Q: What does ML-r2SCAN+U give for Sr4Ca4Hf3Mn4O22 (Cc)?
A: The m_h* is 3.7 m₀.

Task: estimate the ML-r2SCAN+rVV10, without spin-orbit coupling, averaged at 300 K, over all directions result for zircon-type samarium vanadate.
Answer: direction-averaged hole mass 3.9 m₀

Q: What does ML-r2SCAN give for Li₄PdSn₂O₇ (No. 2)?
A: The m_h* is 4.9 m₀.

Task: estimate the ML-HSE06 with spin-orbit coupling where it matters, averaged at 300 K result for Cd₃SbI₂H (No. 6).
Answer: avg. m_h* at the HSE06 level 0.43 m₀

Task: estimate the ML-r2SCAN+rVV10 result for Tl2ZrSnS4 (C2/c).
Answer: m_h* 0.39 m₀

Q: What does ML-r2SCAN give for Ba₂InPaO₆ (No. 87)?
A: The m_h* is 1.44 m₀.

Task: estimate the ML-r2SCAN+rVV10 result for C12H14MoO3Bi (Cm).
Answer: m_h* 13.6 m₀

Q: What does ML-r2SCAN give for La2Sn2O5 (C2/m)?
A: The m_h* is 1.12 m₀.

Q: What does ML-r2SCAN+U give for NbV₂O₆ (No. 9)?
A: The m_h* is 6.5 m₀.

Task: estimate the ML-HSE06 with spin-orbit coupling where it matters, averaged at 300 K result for BaY₂Hf₄Te₁₂ (No. 12).
Answer: avg. m_h* at the HSE06 level 0.37 m₀

Task: estimate the ML-r2SCAN result for Ca₆Ti₅OS₁₅ (No. 20).
Answer: m_h* 1.16 m₀

Q: What does ML-r2SCAN+U give for CoSnF6 (R-3)?
A: The m_h* is 26.4 m₀.